Properties predicted by machine learning for possibly hypothetical materials:

We ran ML-r²SCAN on rhombohedral Na$_8$Y$_2$Pa$_3$Ti$_3$Se$_{16}$ (R$\bar{3}$m, #166) and found that its bulk modulus is 45.0 GPa.
We ran ML-r²SCAN on tetragonal Gd$_2$ZnS$_4$ (310) (I$\bar{4}$2d, #122) and found that its E$_{surf}$ is 0.67 J m-2.
When tetragonal MnTiVO$_4$ (100) (P4$_1$22, #91) is calculated with ML-r2SCAN+U+rVV10, the valence band maximum below the vacuum level is 3.80 eV.
We ran an ML model of the study of a defect (r2SCAN+rVV10, against HSE06's band edges, with one trapped carrier's self-interaction removed) on Nd on Cd's site in Cd4SeS3 (Pmn21) (remark: further charges may be stable) and found that its defect formation energy (DFE) with E$_F$ at the center of the band gap, under defect-favoring growth conditions is 0.48 eV.
When the (010) surface of Tm3AlO6 (Cmc21) is calculated with ML-r²SCAN (remark: 4f levels left out), the valence band maximum below the vacuum level is 6.41 eV.
When monoclinic PbCu$_2$MgSnTe$_4$ (P2$_1$, #4) is calculated with ML-HSE06, the estimated energy gap is 0.98 eV.
We ran ML-r²SCAN on tetragonal Y$_2$ScAu$_2$ (100) (P4/mbm, #127) and found that its E$_{surf}$ is 1.22 J m-2.
When orthorhombic Rb$_3$Y$_2$U$_3$Sb$_3$O$_{21}$ (Iba2, #45) is calculated with ML-r²SCAN, the hole effective mass is 3.7 m₀.
We ran ML-r2SCAN+rVV10 with HSE06 band edges on P63/mmc Nb2AlC(0001) on R-3c AlF3(0001) (remark: this method failed a lab check) and found that its φ$_{Bn}$ is 2.89 eV.
When MgHg2Cd3F12 (Pmm2) is calculated with ML-r2SCAN+rVV10, the modulus of elasticity in shear is 29.0 GPa.
We ran ML-r2SCAN with HSE06 band edges on a substitutional Ni impurity at the Ga site in monoclinic GaAl$_2$N$_3$ (Cc, #9) (remark: further charges may be stable) and found that its ε(0/-1) − E$_v$ is 2.62 eV.
When non-crystalline TiLaSe (atomic ratio Ti:La:Se = 29:7:64) is calculated with ML-r2SCAN with HSE06's shift (remark: a learned potential made the glass; this method failed a lab check), the estimated optical band gap (Tauc) is 1.86 eV.